Rb3K2USe6 (C2/m) by ML-r2SCAN+rVV10 -> electron DOS effective mass 19.7 m_0
CsK2PtO2 (Pnnm) by ML-r2SCAN+rVV10 -> electron DOS effective mass 12.1 m_0
Ca2SeVO7 (Cm) by ML-r2SCAN+U -> electron DOS effective mass 4.1 m_0
Cs3N2F9 (P321) by ML-r2SCAN+rVV10 -> electron DOS effective mass 5.2 m_0
Li2CeMnO4 (Aem2) by ML-r2SCAN+U -> electron DOS effective mass 17.2 m_0
KLiBeF4 (P63) by ML-r2SCAN -> electron DOS effective mass 0.68 m_0
Zr7GeO16 (P1) by ML-r2SCAN -> electron DOS effective mass 5.8 m_0
Sr3MoO6 (R-3) by ML-r2SCAN -> electron DOS effective mass 3.4 m_0
SrFePb2Cl8 (P-1) by ML-r2SCAN+U -> electron DOS effective mass 8.9 m_0
SrMnSn2Se4 (Cmcm) by ML-r2SCAN+rVV10 -> electron DOS effective mass 0.83 m_0
sodium lanthanum oxide (NaLaO2) (I41/amd) by ML-r2SCAN -> electron DOS effective mass 0.45 m_0
Sn2BiSb3Se2S6 (P-1) by ML-r2SCAN+rVV10 -> electron DOS effective mass 0.51 m_0